Estimates, from a fitted model

For each compound: ML-estimated electronic dielectric constant; ML-estimated bandgap [electron volts]
FeYb₂O₄ is 4.25 3.2
CoGaTeO6 is 4.49 2.5
SbF₅ is 2.03 6.4
VCa₂S₄ is 5.3 1.3
Ba2Pr3Sr8Bi3O19 is 4.36 3.0
Co₁.₄₂Rh₁.₅₈O₄ is 6.7 2.0
SbF₂ (No. 52) is 3.27 4.1
Al₀.₆₄Sn₀.₀₀₆₅In₀.₁₂₃₅Ga₀.₂₃N is 4.57 4.1
CdF is 4.34 2.4
Ge₃Bi₄Te₁₂ (No. 220) is 27.5 0.14
AlK₄PSeO₈ is 2.51 5.4
Y₂Sn₂Te₄Se is 16.6 0.55
CrCoNd₃Se₇ (No. 173) is 8.5 0.8
Nb₂NiSr₃O₉ (No. 221) is 4.55 3.3
CoCl₃ is 4.42 2.3
Bi₀.₄₂Y₀.₅₈VO₄ is 4.76 2.7
Cd₃YbI₉ is 4.53 2.7
MgGeP₂ is 8.2 2.1
GeBi₃P₃O₁₄ is 3.93 4.1
GaScBa₂O₅ is 3.66 4.6
NbKGeO₅ is 3.62 3.7
Al₀.₆₄In₀.₁₃Ga₀.₂₂₅₄B₀.₀₀₄₆N is 4.56 4.2
TbBPdSeO6 is 3.77 2.4
GeSb₂Ir₆S₁₅ is 11.8 1.3
Ca2Cu(FO)2 is 3.99 2.2
La₀.₇₅Dy₀.₂₅Cd₃As₃ (No. 194) is 14.3 0.39
GaY₃Se₆ is 6.6 2.0
BeSrBaAs₂ is 8.3 1.2
AgSmS₂ is 7.1 2.2
Ag₃Al₂Yb₃Se₉ is 6.9 1.6
Mn₂TeO₄ is 4.10 3.2
Pd₀.₁₅Pt₀.₈₅F₄ is 3.26 1.9